Crystal & Symmetry & Case & Theory & Remark & Result \\
\hline
CaGeO3 & P-1 & Li on Ca's site & ML-r2SCAN with HSE06 band edges & further charges may be stable & transition level above valence band (0/-1) 1.66 eV \\
amorphous Sn58Si22Ga15Al5 oxide & - & - & ML-r²SCAN & a learned potential made the glass & static dielectric constant 11.3 \\
KTaxNb1−xO3 (x = 0.25)–KTaxSb1−xO3 (x = 0.25) heterointerface on a (001) PbSnO3 substrate & - & - & an ML model of a dielectric-dependent hybrid + SOC & this method failed a lab check & electron barrier from the first layer into the second -0.70 eV \\
ZnS & F-43m & Fe-on-Zn substitution & ML-HSE & further charges may be stable & transition level above valence band (+1/0) 0.74 eV \\
Pb3Bi2O6(100) slab & C2/m & from the bulk band edges & ML-r2SCAN+rVV10 & - & ionization energy 4.72 eV \\
fcc Pt & - & isolated Ti impurity & ML-r²SCAN & - & heat of solution from its element -4.15 eV \\
AgCo2F12 & P-1 & - & ML-r2SCAN+U+rVV10 & - & hole mass 10.8 m_e \\
P21/c Ba2TiO4(010) on P63/mmc MoTe2(0001) & - & - & ML-r2SCAN+rVV10 & this method failed a lab check & work of separation 0.29 J/m² \\